These calculated values have been blurred a little, so none is exact

- monoclinic ZrO2, Y on Zr's site next to interstitial H: approximate HSE06 equilibrium binding energy at the conduction band's bottom 0.22 eV
- bulk 2H-WSe2, As interstitial in the 0 charge state, unpaired electrons: 1: approximate r2SCAN migration barrier (within the (0 0 1) plane) 0.9 eV
- HfO2 in P21/c, interstitial Au carrying total charge -1, monoclinic: approximate HSE06 (remark: The r2SCAN search in 96 sites also met a path whose top is at only about 1.6 eV) activation energy for migration (within the (1 0 0) plane) 2.33 eV
- beta-Ga2O3 in C2/m, Sn at a Ga site next to interstitial H: approximate HSE06 (+2/0) level measured from the valence band maximum 3.9 eV
- silicon, Ga on Si's site next to interstitial F: approximate HSE06 binding energy, neutral complex from neutral partners 2.57 eV
- α-Al2O3, substitutional Ge on the Al site immediately neighbouring the N_O substitutional defect: approximate HSE06 transition level above valence band (+1/0) 2.22 eV
- rutile GeO2, first-neighbour pair formed by the As-on-Ge substitution and F on the O sublattice: approximate HSE06 (+2/0) level measured from the valence band maximum 2.42 eV
- cubic BN, Hf on B moving with a neighbouring V_B, q = -2: approximate r2SCAN hopping barrier for long-range diffusion (in all three dimensions) 5.02 eV